| Crystal | Space group | System | Theory | Remark | Result |
|---|---|---|---|---|---|
| BaPdGa2Zn | I4mm | (107) surface | an ML model of the study of adsorption in HSE06 (starting from r2SCAN's structures) | - | E_ads of H2O (HSE06) -0.58 eV |
| TiAl(101) deposited on LaInO3(100) | - | - | ML-r2SCAN+rVV10 with HSE06 band edges | - | barrier height Φ_Bn 0.66 eV |
| KCo(SO4)2 | P-1 | - | ML-HSE | - | predicted electronic band gap 2.58 eV |
| MnBe3 | P4/mmm | - | ML-DFT-LDA | - | rigidity modulus 125 GPa |
| Ta3GeC | Pnma, no. 62 | - | ML-r²SCAN | - | rigidity modulus 114 GPa |
| Ba3Cr on amorphous HfSiO4 | - | - | ML-r²SCAN | a learned potential made the glass; this method failed a lab check | Φ_m,eff 3.63 eV |
| K3Pt10Si5 | R32 | - | ML-r²SCAN | - | free-carrier plasma frequency 2.41 eV |
| K3HfInSF6 | Pm-3m, no. 221 | - | ML-r2SCAN+rVV10 | - | directionally averaged lattice thermal conductivity κ_l at 300 K for a monoisotopic composition (Peierls–Boltzmann equation, r2SCAN) 0.82 W/m-K |
| Gd3Sb2Te | P-3m1 | (10-12) surface | ML-r2SCAN+rVV10 | - | work function 3.40 eV |
| Ac3PdO6 (actinium palladium oxide) | P-1, no. 2 | - | ML-HSE | - | predicted electronic band gap 1.81 eV |
| HfPd3N4 (hafnium palladium nitride) | Pm-3m, no. 221 | neutral Vac_Pd, Pd-rich | ML-r²SCAN | - | E_form 0.19 eV |
| Sr6Mn4Pd2Pt3Rh3 | P-3m1, no. 164 | - | ML-r²SCAN | - | K_0 70 GPa |
| Cs-Rb-Zn-Sn compound CsRbZnSn | Ama2, no. 40 | (100)-oriented surface, from the bulk band edges | ML-HSE | - | ionization potential (IP) 1.82 eV |
| NbPd3(001) (I4/mmm)/Ge(110) (Fd-3m) Schottky contact, fit 2 | - | - | ML-r2SCAN+rVV10 with HSE06 band edges | this method failed a lab check | barrier height Φ_Bn 0.65 eV |
| CaCuPt2O6 (calcium copper platinum oxide) | Immm, no. 71 | calcium vacancy hopping, ion charge: 2, path: the easiest | ML-HSE06 on a learned potential's paths | - | E_mig 1.74 eV |
| Zn0.5Hg0.5Se/Mg0.5625Cd0.4375Se (substrate: GaP(110)) | - | - | ML-HSE06 with spin–orbit coupling | this method failed a lab check | valence band offset of the first layer with respect to the second layer 0.67 eV |
| Fr3Ti7Co3Br9Cl16 | Cm, no. 8 | - | ML-r2SCAN+U and HSE06 | - | static dielectric constant ε_0 7.5 |
| Zr6Ti3Zn6Si2GeMo6 | P-1, no. 2 | (1-11)-oriented surface | ML-r²SCAN | - | work function 3.99 eV |
| TiAuGa | P63/mmc | (0001) surface | an ML model of the study of adsorption in HSE06+D4 (starting from r2SCAN's structures) | - | E_ads of NH3 (HSE06+D4) -1.14 eV |
| CrVSe2I2 | Pmm2, no. 25 | - | ML-r2SCAN+rVV10 | - | predicted electronic band gap 0.03 eV |
| Al16Sb15Se | I-43m, no. 217 | - | ML-r2SCAN, quasi-harmonic to first order | - | α_V/3 at 300 K (r2SCAN) 5.4 ppm/°C |
| MgTiN2 (magnesium titanium nitride) | I41/amd, no. 141 | Ag_Mg, in the growth that favours it most | ML-r2SCAN with HSE06 band edges | further charges may be stable | ΔH_f (E_F = E_VBM + E_g/2) 3.26 eV |
| AcLa3Fe4Ge8 | I41/amd | - | ML-r²SCAN | - | resistivity ρ at 300 K 142 micro-ohm cm |
| Al(111) deposited on Mo2C(101) | - | - | ML-r2SCAN+rVV10 | this method failed a lab check | interfacial work of separation 3.42 J/m² |